Task: estimate the ML-r2SCAN on a learned potential's paths result for O diffusion via vacancies in pyrochlore Lu2Ru2O7 (ion charge: -2, path: the easiest).
Answer: diffusion energy barrier 0.7 eV

Task: estimate the ML-r2SCAN on a learned potential's paths result for Bi diffusion via vacancies in BiSc2TaO8 (bismuth scandium tantalum oxide) (space group Cmmm, #65) (ion charge: 2, path: the easiest).
Answer: diffusion energy barrier 2.5 eV

Q: What does ML-r2SCAN on a learned potential's paths give for interstitial Y (Y_i) diffusion in Y8OsSi7O28 (space group Cm, #8) (ion charge: 2, path: the easiest)?
A: The diffusion energy barrier is 1.8 eV.

Q: What does ML-r2SCAN on a learned potential's paths give for N diffusion via vacancies in Zr2BeBN (space group R3m, #160) (path: the easiest)?
A: The diffusion energy barrier is 4.1 eV.

Q: What does ML-HSE06 on a learned potential's paths give for Sr diffusion via vacancies in Sr4EuO(BO3)3 (space group Cm, #8) (ion charge: 2, path: the easiest)?
A: The diffusion energy barrier is 0.8 eV.

Task: estimate the ML-r2SCAN on a learned potential's paths result for O diffusion via vacancies in Tl2Te3O7 (space group P-1, #2) (ion charge: -2, path: the easiest).
Answer: diffusion energy barrier 0.5 eV

Task: estimate the ML-HSE06 on a learned potential's paths result for Y diffusion via vacancies in orthorhombic perovskite yttrium indium oxide (ion charge: 3, path: the easiest).
Answer: diffusion energy barrier 2.8 eV

Q: What does ML-r2SCAN on a learned potential's paths give for Hf diffusion via vacancies in Hf3N2Sn (space group Cmmm, #65) (path: the easiest)?
A: The diffusion energy barrier is 2.6 eV.

Task: estimate the ML-HSE06 on a learned potential's paths result for interstitial Cd (Cd_i) diffusion in cadmium sulfide (space group P63mc, #186) (ion charge: 2, path: the easiest).
Answer: diffusion energy barrier 0.5 eV

Q: What does ML-HSE06 on a learned potential's paths give for O diffusion via vacancies in scandium phosphate (space group P6422, #181) (ion charge: -2, path: the easiest)?
A: The diffusion energy barrier is 0.6 eV.

Task: estimate the ML-r2SCAN+rVV10 on a learned potential's paths result for Ba diffusion via vacancies in barium ditelluride (space group I4/mcm, #140) (ion charge: 2, path: the easiest).
Answer: diffusion energy barrier 0.9 eV

Task: estimate the ML-r2SCAN on a learned potential's paths result for N diffusion via vacancies in Sc15Ta2N22 (scandium tantalum nitride) (space group P6/mmm, #191) (path: the easiest).
Answer: diffusion energy barrier 1.4 eV